A fitted model's guesses for real and hypothetical materials (not first-principles results).

Co3RhZr4 in R-3m by ML-r2SCAN -> degree of transport spin polarisation 34 %